Br<sub>2</sub>Ca<sub>3</sub>Ni<sub>2</sub>O<sub>4</sub> (I4/mmm, #139) was studied in ML-r2SCAN+rVV10, where its estimated direct band gap deformation potential ∂E<sub>g</sub>,dir/∂ln V equals 0.10 eV.
AgCs<sub>3</sub>IrO<sub>4</sub> (C2/c, #15) was studied in ML-r2SCAN, where its estimated direct band gap deformation potential ∂E<sub>g</sub>,dir/∂ln V equals 0.45 eV.
InO<sub>4</sub>Th (P2<sub>1</sub>/c, #14) was studied in ML-r2SCAN, where its estimated direct band gap deformation potential ∂E<sub>g</sub>,dir/∂ln V equals -4.49 eV.
Hf<sub>3</sub>O<sub>12</sub>Ti<sub>2</sub>Zr (I4<sub>1</sub>, #80) was studied in ML-r2SCAN+U, where its estimated direct band gap deformation potential ∂E<sub>g</sub>,dir/∂ln V equals -1.63 eV.
Ag<sub>2</sub>BeGeSe<sub>4</sub> (I-4, #82) was studied in ML-r2SCAN, where its estimated direct band gap deformation potential ∂E<sub>g</sub>,dir/∂ln V equals -2.65 eV.
Within ML-r2SCAN+U, CaLa3In4O12 (Pm) is found to have an estimated direct band gap deformation potential ∂E<sub>g</sub>,dir/∂ln V of -0.76 eV.
Within ML-r2SCAN+rVV10, As2Se2S (P3m1) is found to have an estimated direct band gap deformation potential ∂E<sub>g</sub>,dir/∂ln V of 1.73 eV.
Within ML-r2SCAN+U, Co<sub>2</sub>CrO<sub>11</sub>Sr<sub>3</sub>Tl<sub>2</sub> (I-4m2, #119) is found to have an estimated direct band gap deformation potential ∂E<sub>g</sub>,dir/∂ln V of 0.61 eV.